Machine-learning estimates, not calculations

Compound; Functional; Remark; Work of separation [J m-2]
I4/mmm In(101) on Cmcm InVO4(011); estimated r2SCAN+rVV10; this method failed a lab check: work of separation; 0.85
P63/mmc PtSb(10-11) on P63/mmc Ru(10-10); estimated r2SCAN+rVV10; -; 3.34
orthorhombic CoB(210) on cubic Ta(110); estimated r2SCAN+rVV10; -; 5.22
cubic Li2Te(110) on orthorhombic Ba2ZnAs2(010); estimated r2SCAN+rVV10; -; 0.51
cubic Na(100) on hexagonal Ru2B3(10-11); estimated r2SCAN+rVV10; -; 1.67
P63/mmc Sm(0001) on Pm-3n Nb3Au(100); estimated r2SCAN+rVV10; -; 3.16
tetragonal Sn(110) on tetragonal InBi(102); estimated r2SCAN+rVV10; -; 0.67
tetragonal Ba2ZnN2(101) on tetragonal Ga2AsP(100) [zincblende (110)]; estimated r2SCAN+rVV10; -; 0.52
tetragonal Zr9S2(001) on cubic HfC(100); estimated r2SCAN+rVV10; -; 2.69
cubic TiN(100) on cubic ThSe(100); estimated r2SCAN+rVV10; -; 1.23
hexagonal LaGa2(10-11) on rhombohedral Al4C3(0001); estimated r2SCAN+rVV10; this method failed a lab check: work of separation; 1.17
cubic YZn(100) on tetragonal In(110); estimated r2SCAN+rVV10; -; 2.27
trigonal BaZnO2(01-12) on tetragonal MgSiAs2(101); estimated r2SCAN+rVV10; -; 1.5
Cmcm ZrSi(001) on Cmc21 Ge2ON2(100); estimated r2SCAN+rVV10; this method failed a lab check: work of separation; 3.08
hexagonal Co(0001) on orthorhombic AuSn4(001); estimated r2SCAN+rVV10; -; 2.53
cubic Cu(110) on rhombohedral Ni3C(01-12); estimated r2SCAN+rVV10; -; 4.13
cubic Ir(111) on cubic LaZn(110); estimated r2SCAN+rVV10; -; 4
cubic LuPd(100) on trigonal MgAl2C2(10-11); estimated r2SCAN+rVV10; this method failed a lab check: work of separation; 2.42
trigonal Ti6O(0001) on trigonal TiSe2(0001); estimated r2SCAN+rVV10; -; 2.73
Pn-3m Cu2O(111) on P63/mmc Na3Sb(0001); estimated r2SCAN+rVV10; -; 1.09
orthorhombic Sr3Sn2O7(100) on tetragonal AgIn5Se8(001); estimated r2SCAN+rVV10; -; 0.55
rhombohedral AlF3(01-12) on monoclinic HgCdO2(11-1); estimated r2SCAN+rVV10; -; 0.51
monoclinic HfTe3(001) on cubic YSb(100); estimated r2SCAN+rVV10; -; 0.52
tetragonal CoSn2(100) on orthorhombic CaCl2(100); estimated r2SCAN+rVV10; this method failed a lab check: work of separation; 0.22
MgB-terminated MgB2(10−14) with a CuAu(101) overlayer; estimated r2SCAN+rVV10; this method has passed no lab check, and failed one on pairs that react; 2.43
orthorhombic NiB(111) on orthorhombic YSi(010); estimated r2SCAN+rVV10; -; 2.8
cubic Si(100) on cubic PbTe(110); estimated r2SCAN+rVV10; -; 1.1
hexagonal TaB2(10-12) on cubic ScPtSb(100); estimated r2SCAN+rVV10; this method failed a lab check: work of separation; 3.01
cubic Pb(100) on cubic Li3Sb(100); estimated r2SCAN+rVV10; this method failed a lab check: work of separation; 0.68
cubic Nb3Sn(100) on cubic Ge(100); estimated r2SCAN+rVV10; this method failed a lab check: work of separation; 2.91
hexagonal LiPd(10-11) on cubic Th(111); estimated r2SCAN+rVV10; -; 2.38
cubic Ti3AlC(111) on trigonal Mg4Nb2O9(0001); estimated r2SCAN+rVV10; this method failed a lab check: work of separation; 2.34